Approximate values from a learned model for materials that may not exist (not first-principles results)

Q: What does ML-hybrid DFT (HSE06) give for As3 Ca4 F2 Sr2 (I4/mmm)?
A: The estimated band gap is 0.00 eV.

Q: What does ML-hybrid DFT (HSE06) give for C15H16INO3 (P2_1)?
A: The estimated band gap is 4.29 eV.

Task: estimate the ML-G0W0 with spin-orbit coupling result for Ca7Cd4As4S5 (R-3m).
Answer: estimated band gap 1.91 eV

Task: estimate the ML-hybrid DFT (HSE06) result for zinc gallium cobalt selenide (ZnGaCo2Se5) (Cc).
Answer: estimated band gap 1.48 eV

Task: estimate the ML-hybrid DFT (HSE06) result for Bi6MoO9Br6 (C2/m).
Answer: estimated band gap 2.05 eV

Q: What does ML-hybrid DFT (HSE06) give for Cl2 Lu1 O10 Te4 Y1 (C222)?
A: The estimated band gap is 3.87 eV.

Task: estimate the ML-hybrid DFT (HSE06) result for NaTlSn2O6 (Pmc21).
Answer: estimated band gap 2.20 eV

Q: What does ML-hybrid DFT (HSE06) give for Ag16 Bi1 F56 Ho7 Mg8 (C2/m) (remark: 4f levels left out)?
A: The estimated band gap is 4.14 eV.

Q: What does ML-hybrid DFT (HSE06) give for magnesium vanadium oxide (Mg3V2O8) (Cmce)?
A: The estimated band gap is 5.03 eV.

Task: estimate the ML-hybrid DFT (HSE06) result for P1 Sc1 Te1 (Immm).
Answer: estimated band gap 0.00 eV

Task: estimate the ML-hybrid DFT (HSE06) result for beryllium tantalum nitride (Be2TaN3) (Cc).
Answer: estimated band gap 3.10 eV

Task: estimate the ML-hybrid DFT (HSE06) result for Li2WO4·H2O (P2_1).
Answer: estimated band gap 6.89 eV

Q: What does ML-hybrid DFT (HSE06) give for In2SnBi3As3 (P4/mmm)?
A: The estimated band gap is 0.00 eV.

Task: estimate the ML-hybrid DFT (HSE06) result for Ba4 Cu3 Na2 O21 V6 (P-3m1).
Answer: estimated band gap 0.45 eV

Q: What does ML-hybrid DFT (HSE06) give for C12H15N3O (P-1)?
A: The estimated band gap is 3.96 eV.

Task: estimate the ML model of an optimally tuned hybrid with spin-orbit coupling result for zinc cadmium tungsten oxide (Zn2CdWO6) (P2_13).
Answer: estimated band gap 4.62 eV

Task: estimate the ML-G0W0 with spin-orbit coupling result for As1 B1 O7 Zn3 (Pna2_1).
Answer: estimated band gap 5.32 eV

Task: estimate the ML-GW (G₀W₀@HSE06) result for praseodymium dysprosium bismuth oxide (Pr17Dy6BiO36) (P1) (remark: 4f levels left out).
Answer: estimated band gap 5.28 eV

Task: estimate the ML-hybrid DFT (HSE06) result for FrAlH4 (I41/amd).
Answer: estimated band gap 5.47 eV

Task: estimate the ML-GW (G₀W₀@r2SCAN) result for Ra2HfO4 (I4/mmm).
Answer: estimated band gap 5.39 eV

Q: What does ML-hybrid DFT (HSE06) give for Rb4 S5 Sb2 (Cm)?
A: The estimated band gap is 2.99 eV.

Task: estimate the ML-hybrid DFT (HSE06) result for Mg1 O6 Ru1 Te1 (P4_2nm).
Answer: estimated band gap 2.27 eV

Task: estimate the ML-hybrid DFT (HSE06) result for La2(FPO3)3·2H2O (P-1).
Answer: estimated band gap 7.60 eV

Task: estimate the ML-hybrid DFT (HSE06) result for C15H17NO4 (P-1).
Answer: estimated band gap 3.61 eV